Values estimated by a neural network for materials that may not exist (not simulated directly):

When potassium germanium fluoride [Pnma, no. 62] is calculated with ML-r2SCAN+rVV10, the predicted band gap is 7.09 eV.

When the nickel manganese chromium oxide NiMnCr2O6 [R3, no. 146] is calculated with ML-r2SCAN+U, the shear modulus is 114 GPa.

We ran ML-DFT (r2SCAN) on the sodium gallium sulfide NaGaS2 [I-42d, no. 122] (300 K) and found that its isotopically pure lattice thermal conductivity is 2.21 W/(m K).

When amorphous Si0.71Sr0.29OxNy (N/(N+O) = 0.18) is calculated with ML-DFT (r2SCAN) (remark: a learned potential made the glass), the formation energy is -2.68 eV/atom.

When the Ti-Pt-Ag compound Ti2PtAg [R-3m, no. 166] is calculated with ML-DFT (r2SCAN), the plasma frequency is 3.83 eV.

When the (20-1) surface of Ni7Ga16CrS32 [C2/m] is calculated with ML-r2SCAN+rVV10, the ionization potential is 4.29 eV.

We ran ML-r2SCAN+rVV10 on (N2H5)2(C6O4Cl2) [P21/c] and found that its hole mass is 5.5 m_e.

We ran ML-DFT (r2SCAN) on SrCaGa2Bi2O8 [P2_1, no. 4] and found that its mean linear thermal expansion at 300 K is 8.7 ppm/K.

We ran ML-r2SCAN with HSE06 band edges on VSb2 on β-Ga2O3(001) (remark: this method failed a lab check) and found that its electron barrier is 0.46 eV.

We ran ML-r2SCAN+rVV10 on bilayer VSiTe3 (remark: this method failed a lab check) and found that its work of separation is 0.290 J/m².

When Al4Ge2O [P6/m, no. 175] is calculated with ML-DFT (r2SCAN) (remark: without LO-TO splitting), the highest zone-center phonon is 543 cm-1.

We ran ML-DFT (r2SCAN) on Ti4ZnAs2Bi [P-6m2, no. 187] and found that its shear modulus is 56 GPa.

When amorphous Ti0.8Tb0.2O1.9 on top of GaN is calculated with ML-r2SCAN with hybrid band edges (remark: a learned potential made the glass; this method failed a lab check; 4f levels left out), the electron barrier is 0.74 eV.

When Al with Pd in solid solution (450 K) is calculated with ML-DFT (r2SCAN), the free energy of segregation to grain boundaries is -0.39 eV.

We ran ML-r2SCAN+D3 on amorphous As14Se25Te61 (remark: a learned potential made the glass) and found that its predicted gap without tail states is 1.01 eV.

We ran ML-DFT (r2SCAN) on the Li-Ir-Al compound LiIr2Al4 [R-3m, no. 166] and found that its predicted band gap is 0.00 eV.

We ran ML-HSE06 + SOC on In0.375Ga0.625As0.6875Sb0.3125/InP on InP(001) (remark: this method failed a lab check) and found that its electron barrier from the first layer into the second is 0.14 eV.

We ran ML-DFT (r2SCAN) on a neutral B vacancy in Ba4CaMgB12O24 [C2] (B-rich) and found that its formation energy is 9.03 eV.

When Mg2ZnCd2S5 [I-4m2] is calculated with ML-r2SCAN+rVV10 (remark: without LO-TO splitting), the highest zone-center phonon is 379 cm-1.

When rhombohedral KHoS2(10-14) on fluorite-type HgF2(100) is calculated with ML-r2SCAN+rVV10 with HSE06 band edges (remark: 4f levels left out), the valence offset (film less substrate) is 1.80 eV.

We ran ML-HSE06 + SOC on Al0.375Ga0.625N/In0.3125Al0.6875N, strained to GaN (0001) (remark: this method failed a lab check) and found that its electron barrier from the first layer into the second is -0.65 eV.

We ran ML-DFT (r2SCAN) on pyroxene-type BiGaO3 and found that its electronic permittivity is 4.78.

When amorphous Si0.75B0.22Ba0.03OxNy (N/(N+O) = 0.31) is calculated with ML-r2SCAN+rVV10 (remark: a learned potential made the glass), the Young's modulus is 91 GPa.

We ran ML-DFT (r2SCAN) on crystalline Pd3Mo on amorphous HfO2 with 2 O/nm² between them (remark: a learned potential made the glass; this method failed a lab check) and found that its effective work function is 4.83 eV.